Learned estimates of DFT results.

a Mo3Cd gate on a-SiO2 was studied in ML-r2SCAN (remark: a learned potential made the glass; this method failed a lab check), where its effective work function of the metal on the dielectric equals 3.89 eV.

Within ML-r2SCAN, Sb3Si on amorphous ZrO2 (remark: a learned potential made the glass; this method failed a lab check) is found to have an effective work function of the metal on the dielectric of 4.41 eV.

Within ML-r2SCAN, a crystalline Sc gate on a-Al2O3 (remark: a learned potential made the glass; this method failed a lab check) is found to have an effective work function of the metal on the dielectric of 3.35 eV.

Within ML-r2SCAN, Au3Cu on amorphous Al2O3 (remark: a learned potential made the glass; this method failed a lab check) is found to have an effective work function of the metal on the dielectric of 4.78 eV.

Within ML-r2SCAN, Ru3W on amorphous SiO2 (remark: a learned potential made the glass; this method failed a lab check) is found to have an effective work function of the metal on the dielectric of 4.30 eV.

Sb on amorphous HfSiO4 with 4.5 O/nm² between them was studied in ML-r2SCAN (remark: a learned potential made the glass; this method failed a lab check), where its effective work function of the metal on the dielectric equals 5.02 eV.

Within ML-r2SCAN, a Hf3Sr gate on a-ZrO2 (remark: a learned potential made the glass; this method failed a lab check) is found to have an effective work function of the metal on the dielectric of 3.54 eV.

Within ML-r2SCAN, crystalline Ti3Al on amorphous Al2O3 (remark: a learned potential made the glass; this method failed a lab check) is found to have an effective work function of the metal on the dielectric of 3.74 eV.